Calculated results with some random noise added

We ran approximate HSE06 on the O-on-C substitution adjacent to the H_i defect in 3C-SiC and found that its neutral-state association energy is 2.56 eV.

When the Mg_Hf-S_O pair in monoclinic HfO2 (P21/c) is calculated with approximate HSE06 (remark: Mg_Hf–S_O(+4) may not be converged), the stabilization energy of the pair in Mg_Hf(0) + S_O(+4) → Mg_Hf–S_O(+4) is 4.41 eV.